Estimates, from a fitted model

Columns: ML-estimated band gap E_g [eV]; ML-estimated Debye temperature θ_D [K]
Tl0.08Rb7.92IrSe6 | 1.02, 141
Na2ZnInI7 | 2.82, 110
ZrV2Ru2O10 | 0.85, 477
IrGa0.02Sb1.98 [P21/c, No. 14] | 0.71, 310
CsErHgS3 | 3.11, 178
Hg3Li0.75Se4Tl1.25 | 1.26, 125
NbO4Tl3 | 2.95, 149
LiBr0.85Cl0.15 | 7.37, 272
Rb2ErAgCl6 | 4.94, 174
LiAsH4NO3F | 5.29, 355
FeZnW3O8 | 1.24, 394
HfTl4GeSb4Te11 | 0.42, 159
Ca2CrCoO6 [P21/c, No. 14] | 0.93, 492
Ba2SrWO6 | 3.65, 304
Y2GaN3 | 2.73, 473
KTiCuS3 | 0.85, 283